Within ML-r2SCAN+rVV10, PbRb₂Br₆ (Fm3̄m, no. 225) is found to have an electron effective mass of 0.263 m_e.
Within ML-r2SCAN+rVV10, Sn₆Cd₂ZnS₁₂ (Pnma, no. 62) is found to have an electron effective mass of 0.71 m_e.
K3Sr3PC3N4 (P-1) was studied in ML-r2SCAN+rVV10, where its electron effective mass equals 0.96 m_e.
Al₂Po₃ (Imm2, no. 44) was studied in ML-r2SCAN+rVV10, where its electron effective mass equals 0.124 m_e.
ZnEr₂BaO₅ (Pnma, no. 62) was studied in ML-r2SCAN meta-GGA, where its electron effective mass equals 0.95 m_e.
Within ML-r2SCAN+rVV10, BaHAgO₂ (Amm2, no. 38) is found to have an electron effective mass of 0.63 m_e.
Cu₃Al₂GeO₈ (P4₂/mcm, no. 132) was studied in ML-r2SCAN+U, where its electron effective mass equals 6.9 m_e.
Cu2Sn7P12Ir2S13 (P4122) was studied in ML-r2SCAN meta-GGA, where its electron effective mass equals 0.71 m_e.